Machine-learning estimates for possibly hypothetical materials

Compound  Method  Remark  Effective workfunction Φ_eff [eV]
AlPb3 on amorphous ZrO2  ML-r2SCAN  a learned potential made the glass; this method failed a lab check  3.9
Lu3Si/amorphous HfO2 stack, with 4.5 interfacial O atoms per nm²  ML-r2SCAN  a learned potential made the glass; this method failed a lab check  3.3
crystalline Tc3Ta on amorphous HfO2  ML-r2SCAN  a learned potential made the glass; this method failed a lab check  4.1
Ga3Ir/amorphous HfSiO4 stack  ML-r2SCAN  a learned potential made the glass; this method failed a lab check  4.2
PtV on amorphous Al2O3  ML-r2SCAN  a learned potential made the glass; this method failed a lab check  4.5
crystalline Ru3Ag/amorphous Al2O3 stack  ML-r2SCAN  a learned potential made the glass; this method failed a lab check  4.7
crystalline Ti3V on amorphous ZrO2  ML-r2SCAN  a learned potential made the glass; this method failed a lab check  3.6
largely disordered IrSc/amorphous SiO2 stack  ML-r2SCAN  a learned potential made the glass; this method failed a lab check  3.5
crystalline HfTiN2 on amorphous ZrO2  ML-r2SCAN  a learned potential made the glass; this method failed a lab check  3.5
Nb3Sc/amorphous Al2O3 stack, with 7 interfacial O atoms per nm²  ML-r2SCAN  a learned potential made the glass; this method failed a lab check  3.6
BaHf/amorphous HfSiO4 stack, with 7 interfacial O atoms per nm²  ML-r2SCAN  a learned potential made the glass; this method failed a lab check  3.5
Al3W/amorphous HfO2 stack  ML-r2SCAN  a learned potential made the glass; this method failed a lab check  3.5
crystalline Hf3YC4/amorphous Al2O3 stack, with 2 interfacial O atoms per nm²  ML-r2SCAN  a learned potential made the glass; this method failed a lab check  3.4
SbCu/amorphous HfO2 stack  ML-r2SCAN  a learned potential made the glass; this method failed a lab check  4.6
crystalline Ir3Ru/amorphous ZrO2 stack  ML-r2SCAN  a learned potential made the glass; this method failed a lab check  4.9
HfPd/amorphous HfSiO4 stack  ML-r2SCAN  a learned potential made the glass; this method failed a lab check  4.0
crystalline Hf3Ti/amorphous Al2O3 stack  ML-r2SCAN  a learned potential made the glass; this method failed a lab check  3.6
BeTi on amorphous Al2O3 with 4.5 O/nm² between them  ML-r2SCAN  a learned potential made the glass; this method failed a lab check  3.7
crystalline AlN/amorphous ZrO2 stack, with 4.5 interfacial O atoms per nm²  ML-r2SCAN  a learned potential made the glass; this method failed a lab check  4.0
crystalline TaWN2/amorphous ZrO2 stack  ML-r2SCAN  a learned potential made the glass; this method failed a lab check  4.4
crystalline MoZrN2 on amorphous Al2O3 with 2 O/nm² between them  ML-r2SCAN  a learned potential made the glass; this method failed a lab check  4.4
crystalline Hf3NbN4/amorphous Al2O3 stack, with 4.5 interfacial O atoms per nm²  ML-r2SCAN  a learned potential made the glass; this method failed a lab check  4.5
Ru3Pt/amorphous Al2O3 stack, with 7 interfacial O atoms per nm²  ML-r2SCAN  a learned potential made the glass; this method failed a lab check  6.3
CdTi/amorphous Al2O3 stack  ML-r2SCAN  a learned potential made the glass; this method failed a lab check  3.7
NiPd/amorphous Al2O3 stack, with 2 interfacial O atoms per nm²  ML-r2SCAN  a learned potential made the glass; this method failed a lab check  5.3
MoSc/amorphous SiO2 stack  ML-r2SCAN  a learned potential made the glass; this method failed a lab check  3.3
crystalline Tc3WC4/amorphous ZrO2 stack  ML-r2SCAN  a learned potential made the glass; this method failed a lab check  4.3
TiSr/amorphous ZrO2 stack  ML-r2SCAN  a learned potential made the glass; this method failed a lab check  3.6
Cr3Si/amorphous Al2O3 stack  ML-r2SCAN  a learned potential made the glass; this method failed a lab check  4.1
Ca/amorphous Al2O3 stack, with 4.5 interfacial O atoms per nm²  ML-r2SCAN  a learned potential made the glass; this method failed a lab check  3.2
crystalline W3SnC4/amorphous ZrO2 stack  ML-r2SCAN  a learned potential made the glass; this method failed a lab check  4.3
crystalline Ta3ZrC4/amorphous SiO2 stack  ML-r2SCAN  a learned potential made the glass; this method failed a lab check  3.9